Rough figures, taken from calculations and perturbed at random

| crystal | symmetry | system | functional | remark | result |
|---|---|---|---|---|---|
| quartz-type GeO2 | - | F_O-Si_Ge complex | approximate HSE06 | F_O–Si_Ge(-1) has rearranged away from the named sites | energy released by the reaction F_O(-1) + Si_Ge(0) → F_O–Si_Ge(-1) -0.28 eV |
| monoclinic HfO2 | - | Sn on Hf's site next to a vacancy of Hf | approximate HSE06 | the host may rearrange around Sn_Hf–v_Hf(-2); Sn_Hf–v_Hf can rearrange into a lower defect; the host may rearrange around v_Hf(-2) | binding energy (positive if they attract) (Sn_Hf(0) + v_Hf(-2) → Sn_Hf–v_Hf(-2)) 0.42 eV |
| anatase TiO2 | - | F on O's site next to a vacancy of Ti | approximate HSE06 | the host may rearrange around F_O–v_Ti(+1); the host may rearrange around v_Ti(0) | binding energy of the complex formed via F_O(+1) + v_Ti(0) → F_O–v_Ti(+1) 0.25 eV |
| bixbyite Y2O3 | - | Hf replacing an Y atom beside Ge in place of one Y atom | approximate HSE06 | - | location of ε(0/-1) above the valence band edge 5.04 eV |
| diamond | - | complex of one Be atom in place of a host C atom and the Mg_C substitutional defect at nearest-neighbour separation | approximate HSE06 | - | pair binding energy at total charge -2 4.19 eV |
| h-BN | - | Be on B's site next to Be on B's site | approximate HSE06 | - | reaction energy gain for Be_B(-1) + Be_B(0) → Be_B–Be_B(-1) 0.57 eV |
| alpha-Al2O3 | - | 1NN complex of the N-on-O substitution with substitutional Mg on the Al site | approximate HSE06 | - | +2/+1 ionization level above the VBM 2.22 eV |
| hafnon, HfSiO4 | - | 1NN complex of a single P atom replacing Si with P substituting for Si | approximate HSE06 | - | binding energy (attraction positive) for P_Si(-1) + P_Si(-1) → P_Si–P_Si(-2) -0.53 eV |
| wurtzite ZnO | - | Ag at a site normally held by Zn paired with the F-on-O substitution at nearest-neighbour distance | approximate HSE06 | - | charge-neutral pair binding energy 2.36 eV |
| 4H-SiC | - | V_Si defect with substitutional P on the Si site as its nearest neighbour | approximate HSE06 | P_Si–v_Si can rearrange into a lower defect | transition level above valence band (-1/-2) 2.34 eV |
| SiGe | F-43m | interstitial S atoms with charge 0, ordered zinc-blende | approximate HSE06 | The program warned of excitonic_instability at the lowest form or on the highest hop, so an electronic state may not be the lowest; At the highest saddle the closed shell isn't the lowest electronic state | migration barrier (in all three dimensions) 1.63 eV |
| diamond cubic Si | Fd-3m | nearest-neighbour configuration of one Ga atom in place of a host Si atom and interstitial Cr | approximate HSE06 | - | position of the +1/0 level above the VBM 0.4 eV |
| Hf0.5Zr0.5O2 in hafnia's polar orthorhombic form, with Hf and Zr in alternate (001) planes | - | Mg on the Hf sublattice in the first coordination shell of the C-on-O substitution | approximate HSE06 | the host may rearrange around Mg_Hf(0) | binding energy (positive if they attract) (between neutral defects) 5.5 eV |
| rhombohedral LaAlO3 | - | Hf on the Al sublattice next to one Mg atom in place of a host Al atom | approximate HSE06 | - | binding energy (positive if they attract) (Hf_Al(+1) + Mg_Al(-1) → Hf_Al–Mg_Al(0)) -0.2 eV |
| zinc-blende GaSb | - | Be_Ga substitution next to silicon on the antimony site | approximate HSE06 | - | binding energy (positive if they attract) (between neutral defects) -0.48 eV |